ML-r²SCAN+U predicts that trigonal MnBPO₆H₂ in P3₁21, no. 152 has a mean electron mass of 0.53 m_e.
ML-r²SCAN+rVV10 gives Ag/Sc site exchange in monoclinic ScCuAgF₆ in Pm, no. 6 (charge: 0) an energy to exchange two nearby atoms of 0.87 eV.
ML-r²SCAN+rVV10 gives a-ZrO₀.₉₃₈N₀.₇₀₈ (remark: a learned potential made the glass) a formation energy of -2.75 eV/atom.
ML-r²SCAN with HSE06 band edges predicts that a vacancy on the O sublattice (V_O) in monoclinic CsHoC₂O₆ in C2/c, no. 15 (remark: further charges may be stable; 4f levels left out) has a transition level above valence band (0/-1) of 5.61 eV.
ML-r²SCAN gives the (11-20) facet of trigonal Ga₂CrTa₃C₂ in P3m1, no. 156 a surface energy of 2.34 J/m2.
ML-r²SCAN+rVV10 gives monoclinic AcLi₂KSb₂ in Cc, no. 9 a shear modulus of 21.2 GPa.
ML-DD-RSH-CAM predicts that a vacancy on the S sublattice (V_S) in tetragonal GaZn₂AgS₄ in I-42m, no. 121 (remark: further charges may be stable) has a transition level above valence band (0/-1) of 2.88 eV.
ML-r²SCAN gives Ti4ON in P2/m a plasma frequency of 3.33 eV.